Every entry in this file is a machine-learned estimate of what the listed functional would return, not a calculated or measured result. Some random noise has been added.

Property: E_bind for neutral pair from neutral constituents (> 0 is attractive); system: a defect pair of Zr in an interstitial position and Cu in an interstitial position in rutile SnO2 (No. 136); ML-estimated hybrid DFT (HSE06) value: 0.1 eV.
The short answer is that the ML-estimated hybrid DFT (HSE06) association energy (neutral defects, positive means attraction) for a bismuth–phosphorus defect pair (Bi(Si)–P(Si)) in alpha-quartz silicon(IV) oxide (P3221) is 3.37 eV.
Method: ML-estimated hybrid DFT (HSE06); property: pair dissociation energy (energy needed to split the neutral pair into isolated neutral defects); structure: 1L-WS2 with the hafnium adatom sitting right next to an extra copper atom on the monolayer; value: about 0.65 eV.
Our ML-estimated hybrid DFT (HSE06) estimate of the binding energy (positive if they attract) (between neutral defects) for Zr on Al's site next to interstitial Zr in α-Al2O3 (R-3c) is about 0.4 eV.
Our ML-estimated hybrid DFT (HSE06) estimate of the binding energy of the complex (energy cost of separating the pair) for neutral defects for interstitial S next to interstitial Zr in monoclinic HfO2 (P21/c) is 5.6 eV.
The value we adopt for the ML-estimated hybrid DFT (HSE06) Eb (energy cost of separating the pair) for neutral defects of Ba on Al's site next to interstitial C in rhombohedral LaAlO3 (R-3c) is about 1.7 eV.
Within ML-estimated hybrid DFT (HSE06), the binding energy (positive if they attract) (between neutral defects) for substitutional bismuth on the oxygen site paired with substitutional phosphorus on the oxygen site in cuprite Cu2O comes to 0.35 eV.
The ML-estimated hybrid DFT (HSE06) number for the association energy (neutral pair from neutral constituents, positive if bound) of a nearest-neighbor Bi(O)–Vac(O) pair in monoclinic HZO (HfZrO₄) (Pc, monoclinic, an ordered alloy) is about 3.4 eV.
Within ML-estimated hybrid DFT (HSE06), the association energy (> 0 is attractive) for neutral defects for Br(O)–H(O) in rutile (titanium dioxide) comes to about 1.71 eV.
With ML-estimated hybrid DFT (HSE06), the complex binding energy for neutral defects (energy cost of separating the pair) for P on Se's site next to Sr on W's site in 2H-WSe2 (P63/mmc) is 0.10 eV.
Based on ML-estimated hybrid DFT (HSE06), the binding energy E_b (neutral pair from neutral constituents, positive = bound) for the C vacancy neighboring a Nb substitutional on Si in zinc-blende SiC is estimated at 1.92 eV.
For a system consisting of Ca on Sr's site next to Hf on Ti's site in tetragonal SrTiO3 (I4/mcm), the ML-estimated hybrid DFT (HSE06) complex binding energy (neutral defects, energy released on pairing) is 0.5 eV.
For the (Si_Be–Au_Be) defect complex in bromellite (BeO), the ML-estimated hybrid DFT (HSE06) binding energy (positive if they attract) (between neutral defects) is about 6.63 eV.
For the complex formed by magnesium substituting for titanium and a chlorine interstitial defect in rutile (TiO2), the E_bind for neutral pair from neutral constituents (positive = bound) at the ML-estimated hybrid DFT (HSE06) level of theory is about 2.02 eV.
When the zinc–phosphorus complex (ZnIn–PAs) in CuAu-I ordered In₀.₅Ga₀.₅As (an ordered alloy) is treated with ML-estimated hybrid DFT (HSE06), the binding energy (positive if they attract) (between neutral defects) is about 0.5 eV.
ML-estimated hybrid DFT (HSE06) puts the binding energy (cost of moving the two defects far apart, all species neutral) for an extra ruthenium atom on the monolayer directly beside substitutional barium on the Mo site in 1L-MoS2 at about 2.2 eV.
